Properties predicted by machine learning for materials that may not exist:

ML-r2SCAN meta-GGA predicts that Co2RuSn3 (P4/mmm) has a bulk elastic modulus of 146 GPa.

ML-r²SCAN with HSE06 band edges predicts that Re on 6H-SiC(0001) (remark: this method failed a lab check) has an n-type SBH of 1.3 eV.